ML-r²SCAN+U shifted to the HSE06 gap predicts that Ba2NbCo2GeO9 (I4/mmm) has an Abbe number of 10.1.

ML-r²SCAN shifted to the HSE06 gap gives Rb4Zn3F10 (Pbam) an Abbe number of 96.